double-layer V3Te2 | ML-r2SCAN+rVV10 (remark: this method failed a lab check) | separation energy per unit area: 0.38 J/m2
double-layer MnPS3 | ML-r2SCAN+rVV10 (remark: this method failed a lab check) | separation energy per unit area: 0.25 J/m2
double-layer CoI2 | ML-r2SCAN+rVV10 (remark: this method failed a lab check) | separation energy per unit area: 0.22 J/m2
bilayer Cu3Se2O6I2 | ML-r2SCAN+rVV10 (remark: this method failed a lab check) | separation energy per unit area: 0.26 J/m2
double-layer MoNCl3 | ML-r2SCAN+rVV10 (remark: this method failed a lab check) | separation energy per unit area: 0.16 J/m2
double-layer LiSnPO3F(OH) | ML-r2SCAN+rVV10 (remark: this method failed a lab check) | separation energy per unit area: 0.54 J/m2
bilayer NiSO3(H2O) | ML-r2SCAN+rVV10 (remark: this method failed a lab check) | separation energy per unit area: 0.47 J/m2
bilayer Nb3WSe8 | ML-r2SCAN+rVV10 (remark: this method failed a lab check) | separation energy per unit area: 0.37 J/m2
double-layer PSe2 | ML-r2SCAN+rVV10 (remark: this method failed a lab check) | separation energy per unit area: 0.28 J/m2
double-layer SiP2S6 | ML-r2SCAN+rVV10 (remark: this method failed a lab check) | separation energy per unit area: 0.26 J/m2
double-layer OsSeAu | ML-r2SCAN+rVV10 (remark: this method failed a lab check) | separation energy per unit area: 0.44 J/m2
double-layer Ca(OH)2 | ML-r2SCAN+rVV10 (remark: this method failed a lab check) | separation energy per unit area: 0.46 J/m2
bilayer LiTi2O4(OH) | ML-r2SCAN+rVV10 (remark: this method failed a lab check) | separation energy per unit area: 0.48 J/m2
double-layer FeLa2S4 | ML-r2SCAN+rVV10 (remark: this method failed a lab check) | separation energy per unit area: 0.33 J/m2
double-layer NbOCl2 | ML-r2SCAN+rVV10 (remark: this method failed a lab check) | separation energy per unit area: 0.22 J/m2
double-layer TaNiTe2 | ML-r2SCAN+rVV10 (remark: this method failed a lab check) | separation energy per unit area: 0.37 J/m2